Estimates for ideal, clean interfaces

| crystal | functional | remark | ideal work of separation (W_sep) [J/m^2] |
|---|---|---|---|
| Pm3̄m PrMg (100) grown on I4̄2m Cu₂ZnSiTe₄ (001) | surrogate r2SCAN+rVV10 | this method failed a lab check: work of separation | 2.22 |
| P6₃mc GaN (112̄0) grown on Pm3̄m CsPbCl₃ (110) | surrogate r2SCAN+rVV10 | - | 0.59 |
| Fm-3m ErSb(100) on Fd-3m C(111) | surrogate r2SCAN+rVV10 | this method failed a lab check: work of separation | 2.9 |
| P6̄m2 ZrTe (101̄1) grown on Pm3̄m CsBr (110) | surrogate r2SCAN+rVV10 | this method failed a lab check: work of separation | 0.59 |
| Pm3̄m ZrIr₃ (100) grown on Ccce AuSn₄ (010) | surrogate r2SCAN+rVV10 | - | 3.76 |
| I4̄2d CuAlS₂ (110) grown on R3̄m Tl₂O (0001) | surrogate r2SCAN+rVV10 | - | 0.34 |
| Ibam SiSe₂ (010) grown on Fd3̄m ZnCr₂O₄ (100) | surrogate r2SCAN+rVV10 | - | 0.73 |
| R3̄m MoB₂ (101̄1) grown on P6̄2m TaN (101̄1) | surrogate r2SCAN+rVV10 | - | 3.91 |